Q: What does ML-r²SCAN with HSE06 band edges give for YGa2 on Si(001), with segregated Se (remark: this method failed a lab check)?
A: The electron barrier is 0.24 eV.

Task: estimate the ML-r2SCAN meta-GGA result for amorphous Al59Ge41 oxide (remark: a learned potential made the glass).
Answer: formation energy -2.67 eV/atom

Q: What does ML-r2SCAN meta-GGA give for Ni3GeSi5 (space group P3m1)?
A: The bulk modulus is 156 GPa.

Q: What does ML-r2SCAN meta-GGA give for glassy Si-Te-Ca-O (cation ratio Si:Te:Ca = 79:14:7) (remark: a learned potential made the glass)?
A: The static dielectric constant is 5.52.

Q: What does ML-r2SCAN meta-GGA give for intermetallic LaIr3 (space group Pm)?
A: The bulk modulus is 194 GPa.

Q: What does ML-GW (G0W0 from r²SCAN) give for ZnGa2SiAs4 (space group I-42m)?
A: The estimated band gap is 1.81 eV.

Task: estimate the ML-r2SCAN meta-GGA result for Al and Pt on each other's sites in PtAlB (space group Cmcm) (charge: 0).
Answer: energy to exchange two nearby atoms 2.24 eV

Task: estimate the ML-r2SCAN meta-GGA result for the Ir_Ge + Ge_Ir antisite pair in iridium germanide IrGe (space group Pnma) (charge: 0).
Answer: energy to exchange two nearby atoms 2.47 eV